{"formula": "Zn16PdNb2", "sg": "R3m, #160", "xc": "ML-r²SCAN", "luminous transmittance T_lum for a 10 nm thin film [%]": 21.0}
{"formula": "Fe2Na2Ba3O5Se2", "sg": "I4/mmm, #139", "xc": "ML-r2SCAN and PBEsol+U", "max. polar LO freq. [1/cm]": 667}